ML estimates for possibly hypothetical materials

BaSbCl5 [P4/nmm] by ML-r2SCAN+rVV10 → bulk modulus 23 GPa